Formula & Symmetry & Case & Theory & Remark & Result \\
\hline
InGa2AsSe3 & Pmm2 & - & ML-DFT-r2SCAN & without LO-TO splitting & top zone-centre optical mode 282 cm^-1 \\
Hf15Ti3Ni2Mo intermetallic & C2/m & (010) face & ML-DFT-r2SCAN & - & workfunction 3.9 eV \\
gold indium germanide (AuIn6Ge2) & P-62m & - & ML-r2SCAN, from the Fermi surface & - & average Drude plasma frequency 5.8 eV \\
Au(111)–1L WSSe (Se side down) interface & - & - & ML-r2SCAN+rVV10 with HSE06 band edges & this method failed a lab check & Schottky barrier to the conduction band 1.2 eV \\
Ni(AsH6)2 & I-43m & - & ML-r2SCAN+U+rVV10 & - & hole effective mass mh* 2.0 m₀ \\
Ac3Fe6Co5Si7 & I4/mmm & - & ML-DFT-r2SCAN & - & modulus of rigidity 58 GPa \\
amorphous Sc34Ba24Mg21Pb21 oxynitride with 16% N & - & - & ML-r2SCAN+rVV10 & a learned potential made the glass & Young modulus 64 GPa \\
glassy Sn0.51Ta0.18Zn0.16In0.15O1.855 & - & - & ML-DFT-r2SCAN & a learned potential made the glass & static dielectric constant 16 \\
WSbO5 & C2/c & - & ML-r2SCAN+rVV10 & - & estimated energy gap 1.1 eV \\
glassy Si0.42Sr0.32Y0.26O1.55 & - & - & ML-DFT-r2SCAN & a learned potential made the glass & formation energy -3.3 eV per atom \\
Bi2YO4F & P4/mmm & - & ML-DFT-HSE06 & - & estimated energy gap 2.2 eV \\
amorphous Bi59La41 oxynitride with 37% N & - & - & ML-DFT-r2SCAN & a learned potential made the glass & static dielectric constant 26 \\
glassy SiAlOxNy (Si:Al = 59:41, O:N = 90:10) & - & - & ML-DFT-HSE06 & a learned potential made the glass & estimated energy gap including band tails 5.0 eV \\
ZrO2(110) [Pca2_1] on a Cu2GeSe3(010) [Cc] substrate & - & - & ML-r2SCAN+rVV10 & this method failed a lab check & work of separation 1.3 J/m² \\
amorphous In47Cu30Sn23 oxide & - & - & ML-r2SCAN+rVV10 & a learned potential made the glass & formation energy -1.7 eV per atom \\
hafnium silicide (Hf3Si) & P2_1/c & - & ML-DFT-r2SCAN & - & modulus of rigidity 72 GPa \\